Surrogate-model predictions

With ML-r²SCAN+rVV10, we obtain for Pm-3m CuAu3(111) on I4/mcm Ta2Si(112) a work of separation per unit area of 3.82 J m⁻².
With ML-r²SCAN+rVV10, we obtain for a LaTe(100) (Fm-3m)/ZrN(100) (Fm-3m) stack a work of separation per unit area of 1.03 J m⁻².
With ML-r²SCAN+rVV10, we obtain for a VB(111) (Cmcm)/InGaAs2(001) (P-4m2) [zincblende (100)] stack (remark: this method failed a lab check: work of separation) a work of separation per unit area of 1.84 J m⁻².
With ML-r²SCAN+rVV10, we obtain for a NiSb2(010) (Pnnm)/LaZn(110) (Pm-3m) stack a work of separation per unit area of 2.27 J m⁻².
With ML-r²SCAN+rVV10, we obtain for a ZrTe(10-10) (P-6m2)/MgGeAs2(100) (I-42d) stack (remark: this method failed a lab check: work of separation) a work of separation per unit area of 0.39 J m⁻².
Calculations on a Rh2P(111) (Fm-3m)/LaPd3(111) (Pm-3m) stack with ML-r²SCAN+rVV10 yield a work of separation per unit area of 2.47 J m⁻².
Calculations on an YB4(001) (P4/mbm)/MgSiN2(010) (Pna21) stack with ML-r²SCAN+rVV10 (remark: this method failed a lab check: work of separation) yield a work of separation per unit area of 2.68 J m⁻².
With ML-r²SCAN+rVV10, we obtain for a Mo(110) (Im-3m)/MgV2O6(10-1) (C2/m) stack (remark: this method failed a lab check: work of separation) a work of separation per unit area of 2.51 J m⁻².
With ML-r²SCAN+rVV10, we obtain for a BaCO3(100) (Pnma)/La2Si2O7(001) (P21/c) stack a work of separation per unit area of 1.17 J m⁻².
Calculations on a WTe2(001) (Pmn21)/NbGa3(101) (I4/mmm) stack with ML-r²SCAN+rVV10 yield a work of separation per unit area of 0.84 J m⁻².
Calculations on a Rb2Se(111) (Fm-3m)/PtF4(100) (Fdd2) stack with ML-r²SCAN+rVV10 yield a work of separation per unit area of 1.87 J m⁻².
With ML-r²SCAN+rVV10, we obtain for a PdGe(011) (Pnma)/Ni2Si(100) (Pnma) stack a work of separation per unit area of 2.78 J m⁻².
With ML-r²SCAN+rVV10, we obtain for an Au(100) (Fm-3m)/V3Sb(111) (Pm-3n) stack a work of separation per unit area of 3.32 J m⁻².
With ML-r²SCAN+rVV10, we obtain for a GaN(110) (F-43m)/Tm2O2S(0001) (P-3m1) stack a work of separation per unit area of 1.47 J m⁻².
With ML-r²SCAN+rVV10, we obtain for a Sr3GeO(100) (Pnma)/K2SnCl6(110) (Fm-3m) stack a work of separation per unit area of 1.42 J m⁻².
With ML-r²SCAN+rVV10, we obtain for Pt(001) bonded to Al-terminated 312 MAX-type Ti3AlC2(0001) (remark: this method has passed no lab check, and failed one on pairs that react) an interface separation energy of 5.58 J m⁻².
Calculations on a CaNb2O6(010) (Pbcn)/MgTiO3(01-12) (R-3) stack with ML-r²SCAN+rVV10 yield a work of separation per unit area of 1.78 J m⁻².
With ML-r²SCAN+rVV10, we obtain for P-4m2 AlInP2(100) [zincblende (110)] on Pm-3m ScF3(110) a work of separation per unit area of 1.37 J m⁻².
Calculations on an YSi(010) (Cmcm)/Ru4Si3(001) (Pnma) stack with ML-r²SCAN+rVV10 yield a work of separation per unit area of 3.41 J m⁻².
Calculations on a Cr3C2(101) (Pnma)/AlGaAs2(100) (P-4m2) [zincblende (110)] stack with ML-r²SCAN+rVV10 (remark: this method failed a lab check: work of separation) yield a work of separation per unit area of 2.5 J m⁻².
Calculations on F-43m InAs(110) on R-3m RbLuO2(10-14) with ML-r²SCAN+rVV10 yield a work of separation per unit area of 0.49 J m⁻².
With ML-r²SCAN+rVV10, we obtain for a PdCoO2(01-12) (R-3m)/TaNi3(100) (Pmmn) stack a work of separation per unit area of 3.15 J m⁻².
Calculations on a TaB(111) (Cmcm)/NbSb2(20-1) (C2/m) stack with ML-r²SCAN+rVV10 yield a work of separation per unit area of 2.33 J m⁻².
With ML-r²SCAN+rVV10, we obtain for a SrSn(111) (Cmcm)/Mg2Si(110) (Fm-3m) stack (remark: this method failed a lab check: work of separation) a work of separation per unit area of 1.04 J m⁻².
With ML-r²SCAN+rVV10, we obtain for a Co2MnAl(110) (Fm-3m)/Cu2GeSe3(010) (Cc) stack (remark: this method failed a lab check: work of separation) a work of separation per unit area of 2.07 J m⁻².
Calculations on an Er(10-10) (P63/mmc)/LiOH(001) (P4/nmm) stack with ML-r²SCAN+rVV10 (remark: this method failed a lab check: work of separation) yield a work of separation per unit area of 0.89 J m⁻².
With ML-r²SCAN+rVV10, we obtain for a Bi2Te3(0001) (R-3m)/Cs2HgO2(101) (I4/mmm) stack a work of separation per unit area of 0.2 J m⁻².
With ML-r²SCAN+rVV10, we obtain for an Ir2P(110) (Fm-3m)/SnSb2Te4(0001) (R-3m) stack (remark: this method failed a lab check: work of separation) a work of separation per unit area of 1.22 J m⁻².
With ML-r²SCAN+rVV10, we obtain for I4/mmm NbPd3(001) on I41/amd In2S3(001) (remark: this method failed a lab check: work of separation) a work of separation per unit area of 2.17 J m⁻².
With ML-r²SCAN+rVV10, we obtain for a ZnSe(110) (F-43m)/Bi2O2Te(103) (I4/mmm) stack a work of separation per unit area of 0.51 J m⁻².
With ML-r²SCAN+rVV10, we obtain for a PtSi(100) (Pnma)/GaGeTe(0001) (R-3m) stack (remark: this method failed a lab check: work of separation) a work of separation per unit area of 0.42 J m⁻².
With ML-r²SCAN+rVV10, we obtain for Fm-3m ScAs(100) on P4/nmm PbClF(001) (remark: this method failed a lab check: work of separation) a work of separation per unit area of 0.31 J m⁻².